Surrogate-model predictions

When a nearest-neighbor pair of the Si vacancy and Ga substituting for Si in Si2N2O (space group Cmc21) is calculated with ML-estimated HSE06, the association energy for Ga_Si(-1) + v_Si(-4) → Ga_Si–v_Si(-5) is -1.88 eV.

We ran ML-HSE06 on a nearest-neighbor pair of the Sc vacancy and P at an O site in bixbyite Sc2O3 and found that its binding energy when E_F lies at mid-gap is 3.65 eV.

We ran ML-predicted HSE06 on the 1NN complex of an interstitial Cu atom with an interstitial K atom in low quartz (SiO2) and found that its binding energy (positive if they attract) (Cu_i(+1) + K_i(+1) → Cu_i–K_i(+2)) is -0.91 eV.

When a complex of an Y_Hf substitution and an extra, interstitial cobalt atom in monoclinic HfO2 is calculated with estimated HSE06, the binding energy when E_F lies at the conduction band's bottom is 0.05 eV.

When a complex of Al at a Si site and a Zn atom occupying a Si site in diamond cubic Si is calculated with estimated HSE06 (remark: shallow levels aren't counted), the ε(0/-1) above the valence band maximum is 0.28 eV.

We ran surrogate HSE06 on an In_Al substitution paired with a Cu atom at an interstitial site in α-Al2O3 and found that its binding energy (positive if they attract) (between neutral defects) is 1.08 eV.

When the 1NN complex of a vacancy left by a missing Sb atom with P substituting for Ga in zinc-blende GaSb is calculated with ML-estimated HSE06, the complex binding energy for total charge 0 is 1.26 eV.

When a complex of an interstitial Co atom and one Zr atom in place of a host O atom at nearest-neighbour separation in monoclinic ZrO2 (space group P21/c) is calculated with ML-HSE06, the binding energy with the Fermi level at the host's own trapped hole's level is -2.5 eV.

We ran ML-predicted r2SCAN on Cr_int in charge state +2 in AlN (wurtzite) and found that its diffusion barrier is 2.4 eV.

When In_i, q = +1 in SiC (space group P63mc) (4H) is calculated with ML-predicted HSE06, the migration barrier is 1.76 eV.

We ran ML-predicted r2SCAN on interstitial Sb atoms in the +1 charge state in Si3N4 (space group P63/m) (β-phase) and found that its migration barrier is 0.08 eV.

We ran estimated HSE06 on substitutional S on the O site next to the Hf_Y substitutional defect in bixbyite Y2O3 and found that its energy released by the reaction Hf_Y(-1) + S_O(0) → Hf_Y–S_O(-1) is 0.72 eV.